These calculated values have been blurred a little, so none is exact.

The approximate r²SCAN+rVV10 interface separation energy for β-W(100) on an AlP(110) substrate (remark: this method failed a lab check: work of separation) is 3.06 J/m².
The predicted E$_{seg}$ (from bulk Si) for Sb_Ge or Sb_Si at the Si$_{0.5}$Ge$_{0.5}$/Si(001) interface (1.69×10¹⁴ per cm²) (remark: the alloy is an ordered stand-in), using approximate hybrid DFT (HSE06), is about -0.05 eV.
In approximate DFT (r2SCAN), the migration barrier for 3D diffusion associated with Cl migration by the vacancy mechanism in GeO2 (P42/mnm, rutile, on O's site, paired with a vacancy of O, charge +1) is about 4.14 eV.
For a system consisting of migration of the copper interstitial in hexagonal ZnO (P6$_{3}$mc, wurtzite, +1 charge state), the approximate DFT (r2SCAN) upper bound to the energy barrier for migration in three dimensions is about 0.01 eV.
The approximate r²SCAN with HSE06 band edges Schottky barrier height for electrons for GdSi on Si(001), with segregated P (remark: this method failed its lab check; 4f levels left out) is 0.1 eV.
For the In-on-Al or In-on-Ga substitutional defect at the interface of Al$_{0.25}$Ga$_{0.75}$As on (001) GaAs (1.56×10¹⁴ per cm²), we find the approximate DFT (r2SCAN) interfacial segregation energy relative to bulk GaAs to be 0.01 eV.
Next is vacancy-mediated tin diffusion on the nickel sublattice in cubic Ni (Fm-3m, fcc), where approximate DFT (r2SCAN) puts the Arrhenius activation energy for diffusion at 2.59 eV.
For the Ni impurity in HCP Co at T = 700 K, the free energy change per solute atom on segregation from the bulk to grain boundaries expected from approximate DFT (r2SCAN) is about 0.04 eV.
The approximate HSE06 + SOC functional places the valence-band edge of the first layer above that of the second layer for the ZnTe/Hg$_{0.25}$Cd$_{0.75}$Se heterojunction grown on ZnTe(001) at about 0.65 eV.
When the aluminum–nitrogen complex (AlGa–NO) in monoclinic InGaZnO$_{4}$ (P2/m, an ordered alloy) is treated with approximate DFT (r2SCAN), the ΔE relative to the closest pair (lowest found, q = -1, d = 3.79 Å) is -0.1 eV.
